Surrogate-model predictions

Formula & Theory & Remark & Interface separation energy [J/m2] \\
\hline
hexagonal WC(11-20) deposited on trigonal PtSe2(0001) & ML-predicted r2SCAN+rVV10 & - & 1.4 \\
hexagonal Ta2AlC(0001) deposited on tetragonal SnO2(100) & ML-predicted r2SCAN+rVV10 & this method failed a lab check: work of separation & 4.5 \\